Estimated by a model fitted to DFT

Task: estimate the ML-estimated r²SCAN+rVV10 result for the Ti8Se3 (20-1)/V3B4 (110) interface.
Answer: work of separation 4.5 J/m²

Task: estimate the ML-estimated r²SCAN+rVV10 result for the Ba3SnO (111)/Nb5Te4 (100) interface.
Answer: work of separation 0.8 J/m²

Q: What does ML-estimated r²SCAN+rVV10 give for the BaAg5 (0001)/Ru (0001) interface?
A: The work of separation is 2.7 J/m².

Q: What does ML-estimated r²SCAN+rVV10 give for the Ru2B3 (10-12)/TaRu (101) interface?
A: The work of separation is 5.5 J/m².

Q: What does ML-estimated r²SCAN+rVV10 give for the Pd3Te2 (010)/Sr2Si (001) interface (remark: this method failed a lab check: work of separation)?
A: The work of separation is 1.7 J/m².

Task: estimate the ML-estimated r²SCAN+rVV10 result for the RbCl (110)/UO3 (110) interface.
Answer: work of separation 0.5 J/m²

Task: estimate the ML-estimated r²SCAN+rVV10 result for the cubic PbTiO3 (110)/KNbO3 (010) interface.
Answer: work of separation 2.5 J/m²

Task: estimate the ML-estimated r²SCAN+rVV10 result for the Co2MnSi (111)/TaSe3 (10-1) interface.
Answer: work of separation 1.8 J/m²

Q: What does ML-estimated r²SCAN+rVV10 give for the Ti6Ge5 (010)/Mo (110) interface?
A: The work of separation is 4.4 J/m².

Task: estimate the ML-estimated r²SCAN+rVV10 result for the Nb (110)/MgAg (100) interface.
Answer: work of separation 2.6 J/m²

Task: estimate the ML-estimated r²SCAN+rVV10 result for the Cs2O (0001)/Mg2Sn (111) interface.
Answer: work of separation 0.2 J/m²

Q: What does ML-estimated r²SCAN+rVV10 give for the La (111)/LaOCl (001) interface (remark: this method failed a lab check: a work of adhesion's change between two substrates)?
A: The work of separation is 0.6 J/m².

Task: estimate the ML-estimated r²SCAN+rVV10 result for the LiI (110)/CaMg2Sb2 (0001) interface.
Answer: work of separation 0.4 J/m²

Q: What does ML-estimated r²SCAN+rVV10 give for the BaS3 (100)/ZnAl2O4 (100) interface?
A: The work of separation is 1.3 J/m².

Task: estimate the ML-estimated r²SCAN+rVV10 result for the CuAl (11-2)/CsBr (110) interface (remark: this method failed a lab check: work of separation).
Answer: work of separation 0.6 J/m²

Q: What does ML-estimated r²SCAN+rVV10 give for the XeF4 (10-2)/V2MoO8 (010) interface?
A: The work of separation is 0.2 J/m².

Q: What does ML-estimated r²SCAN+rVV10 give for the Sr (0001)/CoSi2 (111) interface?
A: The work of separation is 2.1 J/m².

Q: What does ML-estimated r²SCAN+rVV10 give for the ZnSe (110)/CuInO2 (11-20) interface?
A: The work of separation is 1 J/m².

Task: estimate the ML-estimated r²SCAN+rVV10 result for the Ir2P (100)/NbBO4 (110) interface (remark: this method failed a lab check: work of separation).
Answer: work of separation 1.7 J/m²

Task: estimate the ML-estimated r²SCAN+rVV10 result for the cubic TaN (100)/CoAl (100) interface.
Answer: work of separation 4.2 J/m²

Q: What does ML-estimated r²SCAN+rVV10 give for the Co2AlSi2 (11-20)/NbAu2 (10-10) interface?
A: The work of separation is 4.1 J/m².

Task: estimate the ML-estimated r²SCAN+rVV10 result for the Ge3N4 (10-10)/CuInSe2 (110) interface.
Answer: work of separation 1.5 J/m²

Q: What does ML-estimated r²SCAN+rVV10 give for Fm-3m NdTe(100) on P63/mmc Ti2GaC(0001)?
A: The work of separation is 2.2 J/m².

Task: estimate the ML-estimated r²SCAN+rVV10 result for P6222 NbSi2(10-10) on I4/mcm CuAl2(101).
Answer: work of separation 2.9 J/m²